# A fitted model's guesses for real and hypothetical materials

Calculations on amorphous Co81Ba19 oxide with ML-r2SCAN+rVV10 (remark: a learned potential made the glass) yield a density of 5.52 g/cm³.